A fitted model's guesses for materials that may not exist

[ML-r²SCAN+U] BaNiAtO6 (P21): predicted VBM–CBM gap = 0.85 eV
[ML-r2SCAN] CrRh3Ir12 (P4/mmm): predicted VBM–CBM gap = 0.00 eV
[ML-r2SCAN] ZnInAs2O7 (C2): predicted VBM–CBM gap = 0.40 eV
[ML-r²SCAN+U] V4Mn3LiO12 (R-3m): predicted VBM–CBM gap = 0.06 eV
[ML-r2SCAN] LaGe2InAl (I-4m2): predicted VBM–CBM gap = 0.00 eV
[ML-r²SCAN+rVV10] MgGe2Bi2 (P31m): predicted VBM–CBM gap = 0.00 eV
[ML-r²SCAN+U+rVV10] PSbO5 (P212121): predicted VBM–CBM gap = 3.28 eV
[ML-r²SCAN+rVV10] AgScSe2 (R-3m): predicted VBM–CBM gap = 1.18 eV
[ML-r2SCAN] RbI4O12 (Im-3m): predicted VBM–CBM gap = 0.00 eV
[ML-r2SCAN] Ga2Pd9Cr (P4/mmm): predicted VBM–CBM gap = 0.00 eV
[ML-r²SCAN+rVV10] Bi4Pt2Pd (C2/m): predicted VBM–CBM gap = 0.00 eV
[ML-r2SCAN] TaAu2CuSe4 (P-42m): predicted VBM–CBM gap = 0.96 eV